1. tetragonal Au2CuFePd (I4/mmm, no. 139): ML-DFT-r2SCAN electron-phonon resistivity at 300 K 6.2 μΩ·cm
2. rhombohedral Cu11Pd2Zn7 (R-3, no. 148): ML-DFT-r2SCAN electron-phonon resistivity at 300 K 6.4 μΩ·cm
3. orthorhombic SiYZn (Cmcm, no. 63): ML-DFT-r2SCAN electron-phonon resistivity at 300 K 24.8 μΩ·cm
4. orthorhombic Fe2La6Mg (Immm, no. 71): ML-DFT-r2SCAN electron-phonon resistivity at 300 K 231 μΩ·cm
5. orthorhombic As3MgRh5 (Cmcm, no. 63): ML-DFT-PBEsol electron-phonon resistivity at 300 K 88 μΩ·cm
6. La6Mg5ScMnRh (P4/mmm): ML-DFT-r2SCAN electron-phonon resistivity at 300 K 87 μΩ·cm
7. tetragonal Ga3Ge3SmY4 (P4mm, no. 99): ML-DFT-r2SCAN electron-phonon resistivity at 300 K 70 μΩ·cm
8. Er4AlNi3Sn3Pt (P4/nmm): ML-DFT-r2SCAN electron-phonon resistivity at 300 K 42.8 μΩ·cm